Estimates, from a fitted model

Columns: ML-estimated high-frequency dielectric constant; ML-estimated band gap [electron-volts]
Dy₂Ge₂S₇ is 5.9 2.58
CoBr is 4.90 2.18
F-43m Cd₀.₃Mn₀.₇S is 5.3 3.03
Co₂Mo₃Se₈ is 14.8 0.64
GeC is 7.3 2.58
BaTiV₂O₈ is 4.22 2.48
Ru₀.₉Ir₀.₁Se₂ is 16.1 0.79
Rb₂Sn₀.₉₉Zr₀.₀₁As₂S₆ is 5.4 1.92
TaVGa₂O₈ is 4.08 3.41
KSn₃Br₇ is 4.97 3.18
Pb1.83Mg1.1Nb0.9O6.39 is 5.2 2.65
KNa₂F₃ is 1.78 10.69
IrS is 13.5 0.82
GaH₃ is 3.41 5.73
Nb₀.₁W₀.₉O₂.₉₄₁ is 5.1 2.82
Sn₀.₅Ge₀.₅Se₂ is 7.1 1.98
Cmcm SrNaPO₄ is 2.66 7.27
Cl₂Dy₃HO₅Sr₂ is 3.75 4.95
Ni₃Te₂MoO₉.₅S₀.₅ is 4.29 2.60
LaMgAsSe is 8.1 1.59
Bi₀.₃₉Y₀.₆₁VO₄ is 4.70 2.69
CaWON₂ is 7.8 1.84
SrZrF₆ is 2.08 8.70
Cu₂ZnSnS₀.₆₁Se₃.₃₉ is 8.7 1.10